Compound; Symmetry; Method; low-frequency dielectric constant
OsSeS; #198; ML-DFT (r2SCAN); 18.5
Cs3IrF7; #127; ML-DFT (r2SCAN); 6.9
GaAlSeS2; Cc; ML-r²SCAN and r²SCAN+rVV10; 8.4
CdTeO3; I222; ML-DFT (r2SCAN); 12.2
Ge3TeSe2; #156; ML-r²SCAN and HSE06; 85
NiO(OH); #2; ML-r²SCAN+U and HSE06; 8.8
Ca9MgSc2CdO14; #9; ML-hybrid DFT (HSE06); 17.4
Ge2CuSbSe5; #62; ML-r²SCAN+rVV10; 21.4